Q: What does ML-HSE06 give for Pt on Si's site in Si3Ge3N8 in P21/c (remark: further charges may be stable)?
A: The (0/+1) charge transition level above the VBM is 1.24 eV.

Q: What does ML-HSE06 give for the N self-interstitial in monoclinic YGe3N5 in P21, no. 4 (remark: further charges may be stable)?
A: The (0/+1) charge transition level above the VBM is 1.82 eV.

Q: What does ML-r2SCAN with HSE06 band edges give for a vacant P site in monoclinic ordered Mg2.25Zn0.75AlP3 in C2, no. 5 (remark: further charges may be stable)?
A: The (0/+1) charge transition level above the VBM is 1.52 eV.

Q: What does ML-HSE06 give for V on Mg's site in MgCd7O8 in P3m1 (remark: further charges may be stable)?
A: The (0/+1) charge transition level above the VBM is 1.69 eV.

Q: What does ML-r2SCAN with HSE06 band edges give for substitutional O on the As site in trigonal Mg2CaAs2 in P-3m1, no. 164 (remark: further charges may be stable)?
A: The (0/+1) charge transition level above the VBM is 1.53 eV.

Task: estimate the ML-r2SCAN with HSE06 band edges result for Ti on Ag's site in AgInTiS3 in Cmcm (remark: further charges may be stable).
Answer: (0/+1) charge transition level above the VBM 0.63 eV

Task: estimate the ML-DD-RSH-CAM result for substitutional As on the N site in monoclinic RbC4N5 in P21/c, no. 14 (remark: further charges may be stable).
Answer: (0/+1) charge transition level above the VBM 2.27 eV

Q: What does ML-DD-RSH-CAM give for a vacant Be site in tetragonal PdBe3Te4 in P42/mmc, no. 131 (remark: further charges may be stable)?
A: The (0/+1) charge transition level above the VBM is 0.05 eV.

Q: What does ML-DD-RSH-CAM give for F vacancy in CrKr2F10 in R-3m (remark: further charges may be stable)?
A: The (0/+1) charge transition level above the VBM is 2.89 eV.

Q: What does ML-HSE06 give for the Sc self-interstitial in triclinic Al12Sc3BC12 in P1, no. 1 (remark: further charges may be stable)?
A: The (0/+1) charge transition level above the VBM is 1.07 eV.

Q: What does ML-r2SCAN+rVV10 with HSE06 band edges give for substitutional In on the Sn site in monoclinic SnPO3F in P21/c, no. 14 (remark: further charges may be stable)?
A: The (0/+1) charge transition level above the VBM is 1.49 eV.

Task: estimate the ML-r2SCAN with HSE06 band edges result for substitutional Zr on the Y site in monoclinic Y2Si2O7 in C2/m, no. 12 (remark: further charges may be stable).
Answer: (0/+1) charge transition level above the VBM 5.35 eV

Q: What does ML-r2SCAN+rVV10 with HSE06 band edges give for substitutional F on the S site in monoclinic Ag4P2S7 in C2/c, no. 15 (remark: further charges may be stable)?
A: The (0/+1) charge transition level above the VBM is 1.47 eV.

Q: What does ML-DD-RSH-CAM give for antisite P on the Na sublattice in triclinic ordered K0.5Na0.5P3 in P1, no. 1 (remark: further charges may be stable)?
A: The (0/+1) charge transition level above the VBM is 1.06 eV.

Q: What does ML-r2SCAN with HSE06 band edges give for substitutional Cr on the Sn site in orthorhombic SnZn2O4 in Cmmm, no. 65 (remark: further charges may be stable)?
A: The (0/+1) charge transition level above the VBM is 0.99 eV.

Q: What does ML-HSE06 give for substitutional F on the Se site in orthorhombic Si4Se9 in Pca21, no. 29 (remark: further charges may be stable)?
A: The (0/+1) charge transition level above the VBM is 1.15 eV.